# Approximate values from a learned model for materials that may not exist

| crystal | symmetry | system | method | lattice thermal conductivity κl in the absence of isotopic disorder [W/(m·K)] |
|---|---|---|---|---|
| CaMnP2O7 | P-1 | at 300 K | ML-r2SCAN+U | 1.98 |